Estimated by a model fitted to DFT

Q: What does surrogate r2SCAN+rVV10 give for HoTl(110) on top of Cu$_{3}$Au(111)?
A: The separation work is 2.5 J/m^2.

Task: estimate the surrogate r2SCAN+rVV10 result for CoB(110) on top of Pt$_{2}$Ge$_{3}$(001).
Answer: separation work 2.9 J/m^2

Task: estimate the surrogate r2SCAN+rVV10 result for Co$_{2}$MnSi(110) on top of trigonal GeO$_{2}$(10$\bar{1}$0) (remark: this method failed a lab check: work of separation).
Answer: separation work 2.2 J/m^2

Task: estimate the surrogate r2SCAN+rVV10 result for cubic TaN(100) on top of NaRhO$_{2}$(10$\bar{1}$4) (remark: this method failed a lab check: work of separation).
Answer: separation work 2.9 J/m^2

Q: What does surrogate r2SCAN+rVV10 give for P-3m1 CaMg2Sb2(0001) on Fm-3m HoN(100)?
A: The separation work is 0.9 J/m^2.

Task: estimate the surrogate r2SCAN+rVV10 result for I4mm BaSrTi2O6(100) [perovskite (110)] on P-43m Cu3VSe4(110).
Answer: separation work 1 J/m^2

Q: What does surrogate r2SCAN+rVV10 give for Cmcm ZrSi2(010) on P4/mbm RbAlF4(001) (remark: this method failed a lab check: work of separation)?
A: The separation work is 0.2 J/m^2.

Task: estimate the surrogate r2SCAN+rVV10 result for NbRh$_{3}$(110) on top of BaB$_{2}$Se$_{6}$(001) (remark: this method failed a lab check: work of separation).
Answer: separation work 2.2 J/m^2

Q: What does surrogate r2SCAN+rVV10 give for MoSi$_{2}$(101) on top of NdSe(100)?
A: The separation work is 2 J/m^2.

Q: What does surrogate r2SCAN+rVV10 give for YI$_{3}$(0001) on top of NaCl(100)?
A: The separation work is 0.2 J/m^2.

Task: estimate the surrogate r2SCAN+rVV10 result for P6/mmm NbAu2(10-10) on Im-3m W(100).
Answer: separation work 5.2 J/m^2

Q: What does surrogate r2SCAN+rVV10 give for Fm-3m Pt(111) on Pm-3m LaMg(110)?
A: The separation work is 4.6 J/m^2.